{"formula": "Ba3InSb2O9", "sg": "P-3m1, no. 164", "xc": "ML-r2SCAN meta-GGA", "longitudinal acoustic velocity [km s⁻¹]": 6.09}
{"formula": "Rb2SnTe3", "sg": "Fdd2, no. 43", "xc": "ML-r²SCAN+rVV10", "longitudinal acoustic velocity [km s⁻¹]": 2.19}
{"formula": "Ta4CuPt", "sg": "P-3m1, no. 164", "xc": "ML-r2SCAN meta-GGA", "longitudinal acoustic velocity [km s⁻¹]": 4.47}
{"formula": "PbPtSe3", "sg": "Cmcm", "xc": "ML-r²SCAN+rVV10", "longitudinal acoustic velocity [km s⁻¹]": 3.12}
{"formula": "Cu2In2Sn", "sg": "P63mc, no. 186", "xc": "ML-r2SCAN meta-GGA", "longitudinal acoustic velocity [km s⁻¹]": 3.65}
{"formula": "VFeCoRh", "sg": "I-4m2", "xc": "ML-r2SCAN meta-GGA", "longitudinal acoustic velocity [km s⁻¹]": 5.89}
{"formula": "Hf2Ge", "sg": "P-62m, no. 189", "xc": "ML-r2SCAN meta-GGA", "longitudinal acoustic velocity [km s⁻¹]": 4.55}
{"formula": "B8H20Co3N2O14P4", "sg": "P-1, no. 2", "xc": "ML-r²SCAN+rVV10", "longitudinal acoustic velocity [km s⁻¹]": 5.06}